Learned estimates of DFT results for possibly hypothetical materials.

ML-r²SCAN run on Co3Cu6Ge3BSe13 [P1, triclinic], (Cu_Co + Co_Cu) defect complex, charge: 0 finished: formation energy of a close antisite pair = 0.08 eV
ML-r2SCANh run on Ag16MgBe7Si8Se32 [I-4] finished: predicted bandgap = 2.51 eV
ML-r²SCAN run on Zn2SnO4 [Imma, orthorhombic] finished: formation energy from the elements = -1.72 eV per atom
ML-r2SCAN+rVV10 run on melt-quenched amorphous (TiO2)0.947(Na2O)0.053 (remark: a learned potential made the glass) finished: ΔEf = -3.25 eV per atom
ML-r²SCAN run on GdNi2Al3 [P6/mmm, hexagonal] finished: intrinsic resistivity at 300 K = 18.0 μΩ-cm
ML-r²SCAN run on crystalline Mo3Ta on amorphous Al2O3 (remark: a learned potential made the glass) finished: work per unit area to separate the interface without relaxation = 2.44 J m-2
ML-r2SCAN+rVV10 with HSE06 band edges run on tetragonal Mo5Si3(110) on cubic Y2O3(110) (remark: this method failed a lab check) finished: n-type SBH = 1.68 eV
ML-r²SCAN run on Pd3As2V2 [C2/m, monoclinic], (001) facet finished: γ_surf = 1.01 J m-2
ML-r2SCAN+rVV10 run on Tl2Sc3Te6 [C2/m, monoclinic] finished: plasma frequency = 2.17 eV
ML-r2SCAN with HSE06 band edges run on Bi2Si2O7 [C2/m, monoclinic], Pt_Bi (remark: further charges may be stable) finished: (0/−) CTL above the VBM = 1.41 eV
ML-DD-RSH-CAM run on ScPS4 [I4_1/amd, tetragonal], In_Sc (remark: further charges may be stable) finished: (0/−) CTL above the VBM = 2.61 eV
ML-HSE06 on a learned potential's paths run on ZnFeVO5 [C2/c], V migration by the vacancy mechanism, charge: 2, path: the easiest finished: diffusion energy barrier = 1.99 eV